Values estimated by a neural network for materials that may not exist

When the (121) surface of PdNF in I-4 is calculated with ML-DFT (r2SCAN), the surface energy is 0.33 J/m2. When tin molybdenum oxide (Sn2MoO6) in C2/c is calculated with ML-r2SCAN+U, the predicted band gap is 1.14 eV. We ran ML-r2SCAN+U+rVV10 on BeMn2TeF4 in P-4 and found that its hole mass is 1.28 m_e. We ran ML-HSE06 on a learned potential's paths on Cd migration by the vacancy mechanism in Cd3Al3NbSi2O14 in P321 (charge: 2, path: the easiest) and found that its migration barrier is 1.19 eV.